Estimated by a model fitted to DFT

| compound | case | method | remark | energy of the +3/+2 transition above the valence band top [eV] |
|---|---|---|---|---|
| wurtzite GaN | Nb atom occupying a Ga site next to interstitial Be | ML-predicted HSE06 | shallow levels aren't counted | 1.41 |